Learned estimates of DFT results (not first-principles results).

## amorphous Hf49Ti25Al18Si8 oxide
ML-r2SCAN+rVV10 results
remark: a learned potential made the glass
elastic modulus: 136 GPa

## Fe₈₁P₁₂Ni₇ amorphous alloy
ML-r2SCAN results
remark: a learned potential made the glass; the modulus is about 15% above a fully relaxed glass's
elastic modulus: 144 GPa

## amorphous 33.3Bi₂O₃–52GeO₂–14.7SiO₂ (mol%)
ML-r2SCAN+rVV10 results
remark: a learned potential made the glass
elastic modulus: 53 GPa

## amorphous S60Sn40 oxide
ML-r2SCAN+rVV10 results
remark: a learned potential made the glass
elastic modulus: 56 GPa

## amorphous 44.6La₂O₃–20.7Ta₂O₅–34.7BaO (mol%)
ML-r2SCAN+rVV10 results
remark: a learned potential made the glass
elastic modulus: 69 GPa

## amorphous 31.5Y₂O₃–46.2TiO₂–22.3Lu₂O₃ (mol%)
ML-r2SCAN+rVV10 results
remark: a learned potential made the glass
elastic modulus: 117 GPa

## amorphous 29.9Al₂O₃–59.7HfO₂–10.4TiO₂ (mol%)
ML-r2SCAN+rVV10 results
remark: a learned potential made the glass
elastic modulus: 151 GPa

## amorphous 60.2ZrO₂–13.6Ga₂O₃–26.1WO₃ (mol%)
ML-r2SCAN+rVV10 results
remark: a learned potential made the glass
elastic modulus: 93 GPa

## amorphous 83ZnO–11.7Ta₂O₅–5.3In₂O₃ (mol%)
ML-r2SCAN+rVV10 results
remark: a learned potential made the glass
elastic modulus: 95 GPa

## amorphous In38Ge4Te58
ML-r2SCAN+rVV10 results
remark: a learned potential made the glass
elastic modulus: 27.6 GPa

## amorphous 75.4Ga₂O₃–24.6SiO₂ (mol%)
ML-r2SCAN+rVV10 results
remark: a learned potential made the glass
elastic modulus: 105 GPa

## amorphous B36I64 at 2.050 g/cm³
ML-r2SCAN+rVV10 results
remark: a learned potential made the glass
elastic modulus: 30.5 GPa

## amorphous 37.1Nb₂O₅–28.8ZrO₂–14.4Al₂O₃–19.7HfO₂ (mol%)
ML-r2SCAN+rVV10 results
remark: a learned potential made the glass
elastic modulus: 103 GPa

## amorphous 37.7In₂O₃–46.2SnO₂–16.2Ga₂O₃ (mol%)
ML-r2SCAN+rVV10 results
remark: a learned potential made the glass
elastic modulus: 116 GPa

## amorphous Sb20Ge10Te39Se31
ML-r2SCAN+rVV10 results
remark: a learned potential made the glass
elastic modulus: 18.7 GPa

## Zr₇₈Hf₂₂ amorphous alloy
ML-r2SCAN results
remark: a learned potential made the glass; the modulus is about 15% above a fully relaxed glass's
elastic modulus: 67 GPa

## a-Ge₀.₇₉La₀.₁₅Zr₀.₀₆O₁.₀₈₆N₀.₅₅₉
ML-r2SCAN+rVV10 results
remark: a learned potential made the glass
elastic modulus: 92 GPa

## amorphous Si81N19 at 2.462 g/cm³
ML-r2SCAN+rVV10 results
remark: a learned potential made the glass
elastic modulus: 136 GPa

## a-Si₂₄Ge₆Te₃₅S₃₅
ML-r2SCAN+rVV10 results
remark: a learned potential made the glass
elastic modulus: 14.6 GPa

## Fe₉₄Hf₆ amorphous alloy
ML-r2SCAN results
remark: a learned potential made the glass; the modulus is about 15% above a fully relaxed glass's
elastic modulus: 144 GPa

## amorphous 54.8HfO₂–34.5TiO₂–9.1GeO₂–1.5Al₂O₃ (mol%)
ML-r2SCAN+rVV10 results
remark: a learned potential made the glass
elastic modulus: 132 GPa

## Co₆₄B₂₆Ni₁₀ amorphous alloy
ML-r2SCAN results
remark: a learned potential made the glass; the modulus is about 15% above a fully relaxed glass's
elastic modulus: 186 GPa

## amorphous W42Zr33Hf25 oxide
ML-r2SCAN+rVV10 results
remark: a learned potential made the glass
elastic modulus: 73 GPa

## Co₅₈Mg₂₃Nb₈Mn₁₁ amorphous alloy
ML-r2SCAN results
remark: a learned potential made the glass; the modulus is about 15% above a fully relaxed glass's
elastic modulus: 108 GPa

## amorphous 55In₂O₃–45MgO (mol%)
ML-r2SCAN+rVV10 results
remark: a learned potential made the glass
elastic modulus: 113 GPa

## Fe₅₃Nb₁₈Zr₂₉ amorphous alloy
ML-r2SCAN results
remark: a learned potential made the glass; the modulus is about 15% above a fully relaxed glass's
elastic modulus: 98 GPa

## a-Se₆₇Al₂₀Co₁₃
ML-r2SCAN results
remark: a learned potential made the glass; the modulus is about 15% above a fully relaxed glass's
elastic modulus: 29.1 GPa

## amorphous W50Hf30Ge20 oxide
ML-r2SCAN+rVV10 results
remark: a learned potential made the glass
elastic modulus: 50.1 GPa

## amorphous Al37B37Si22P4 oxide
ML-r2SCAN+rVV10 results
remark: a learned potential made the glass
elastic modulus: 63 GPa

## amorphous Co53Mg29Nb18 oxide
ML-r2SCAN+rVV10 results
remark: a learned potential made the glass
elastic modulus: 103 GPa

## a-Si₀.₅₉Al₀.₃₅B₀.₀₆O₀.₇₈₈N₀.₆₇₁
ML-r2SCAN+rVV10 results
remark: a learned potential made the glass
elastic modulus: 164 GPa

## a-As₃₂In₄Te₆₄
ML-r2SCAN+rVV10 results
remark: a learned potential made the glass
elastic modulus: 19.8 GPa